Estimated by a model fitted to DFT

1. β-Si3N4, complex of Se substituting for N and one Fe atom in place of a host Si atom at nearest-neighbour separation: surrogate HSE06 binding energy of the neutral pair 4.93 eV